A fitted model's guesses for possibly hypothetical materials.

K2TlNaCl4 (space group P2/m); ML-r2SCAN+rVV10; hole effective mass 1.98 m_e
a-HfO2 with a BaPt metal gate; ML-r2SCAN (remark: a learned potential made the glass; this method failed a lab check); effective work function of the metal on the dielectric 3.37 eV